ML-HSE06 predicts that HgZn3Bi2As2S4 (Pmn21, No. 31) has a predicted E_gap of 1.10 eV.

ML-r2SCAN gives K and S on each other's sites in K2HgGeS4 (I-42m) (charge: 0) a total energy change on exchanging the positions of two nearby atoms of 3.52 eV.

ML-HSE06 with spin–orbit coupling gives the Hg0.1875Cd0.8125S0.75Te0.25/Ga0.625In0.375Sb heterojunction on a (001) InAs substrate (remark: this method failed a lab check) a band offset CBM(second layer) − CBM(first layer) of 0.54 eV.

ML-r2SCAN predicts that a (02-21)-oriented NaScTi2O6 surface (R-3, No. 148) has a surface energy σ of 0.87 J m⁻².

ML-r2SCAN gives Ra3In2O6 (R-3c, No. 167) a bulk elastic modulus of 91 GPa.

ML-r²SCAN+rVV10 predicts that ZrTeSe4 (2L) (remark: this method failed a lab check) has a work of adhesion of 0.274 J m⁻².

ML-r²SCANh gives SrLaY3Ge3O13 (P63, No. 173) a static εr of 14.5.

ML-r2SCAN gives a (10-11)-oriented LiAu6Sn9 surface (P3m1, No. 156) an electron work function of 4.31 eV.

ML-r²SCAN+rVV10 gives V14H9MgO7 (Pmm2) a predicted E_gap of 0.00 eV.

ML-r²SCAN with HSE06 band edges gives a carbon-on-oxygen substitution in Cu2O (Pn-3m, No. 224) (remark: further charges may be stable) a charge-state transition level (0/−) referenced to the VBM of 1.10 eV.

ML-HSE06 with spin–orbit coupling predicts that the Ga0.5625In0.4375As/GaSb0.125P0.875 heterojunction on a (001) GaAs substrate (remark: this method failed a lab check) has a band offset VBM(first layer) − VBM(second layer) of 0.22 eV.

ML-r2SCAN gives crystalline TiWC2 on a-ZrO2, with 4.5 interfacial O atoms per nm² (remark: a learned potential made the glass; this method failed a lab check) an effective workfunction Φ_eff of 3.87 eV.

ML-r²SCAN+rVV10 gives the Y–O antisite pair in Y3Sb5O12 (I213, No. 199) (charge: 0) a total energy change on exchanging the positions of two nearby atoms of 8.28 eV.

ML-r2SCAN gives Cu3As (I4/mmm, No. 139) a bulk elastic modulus of 128 GPa.

ML-r²SCAN+rVV10 predicts that amorphous Ir47Si24Hf23Zr6 oxide (remark: a learned potential made the glass) has a Young's modulus of 89 GPa.

ML-HSE06 gives a (1 1 0)-oriented CdSnAsF surface (I212121, No. 24) (from the bulk band edges) an ionisation energy of 4.60 eV.

an ML model of a dielectric-dependent hybrid with spin–orbit coupling gives the β-Al0.25In0.25Ga1.5O3/β-Ga0.5Al1.5O3 heterojunction on a (−201) β-In0.5Ga1.5O3 substrate (remark: this method failed a lab check) a band offset VBM(first layer) − VBM(second layer) of 0.38 eV.

ML-r²SCAN+rVV10 predicts that NaHgZn2InTe5 (P212121, No. 19) has a CBM effective mass of 0.116 m₀.

ML-r2SCAN gives a (10-10)-oriented Co3P3Ru4Pt5Rh12 surface (P3m1, No. 156) a surface energy σ of 2.12 J m⁻².

ML-r2SCAN gives a (0 1 2)-oriented Fe3Sc surface (Pmmn, No. 59) a surface energy σ of 2.00 J m⁻².

ML-HSE06 with spin–orbit coupling gives the In0.5625Ga0.4375As0.3125P0.6875/Ge heterojunction on a (110) Ge substrate (remark: this method failed a lab check) a band offset CBM(second layer) − CBM(first layer) of -0.04 eV.

ML-r2SCAN predicts that iridium containing dissolved lithium at 700 kelvin has a grain boundary segregation free energy of -0.36 eV.

ML-r²SCAN with HSE06 band edges gives a potassium-on-barium substitution in Ba3SrZn2W2O12 (R3m, No. 160) (at the defect's most favorable μ limit) (remark: further charges may be stable) a formation energy (EF = Eg/2) of 0.15 eV.

ML-r2SCAN gives amorphous S68In20Te12 (remark: a learned potential made the glass) a dielectric constant κ (static) of 15.0.

ML-r2SCAN gives Ag2CdSnSe4 (Pmn21, No. 31) a r2SCAN electronic dielectric constant of 8.7.

ML-r2SCAN predicts that RuNiB2 (Fm-3m, No. 225) has a predicted E_gap of 0.00 eV.

ML-r²SCAN+rVV10 gives AgGa4Se7 (R-3m) a bulk elastic modulus of 34.8 GPa.

ML-r²SCAN with HSE06 band edges predicts that a titanium-on-aluminum substitution in Ga7Al24SbN32 (Cm, No. 8) (remark: further charges may be stable) has a charge-state transition level (+/0) referenced to the VBM of 2.15 eV.

an ML model of the study of adsorption in HSE06 (starting from r²SCAN's structures) gives the (10-10) surface of Sc2InS (P63/mmc) a HSE06 adsorption energy of OH of -1.84 eV.

ML-r2SCAN predicts that a (1 1 0)-oriented Ga2Sc7 surface (Immm, No. 71) has a surface energy σ of 1.28 J m⁻².

ML-r2SCAN gives La5MgAg4 (P4/mmm) a heat of formation of -0.22 eV/atom.

ML-r²SCAN+U, with HSE06's ε∞ predicts that Fe4Se3SO16 (Cmcm, No. 63) has a static εr of 10.0.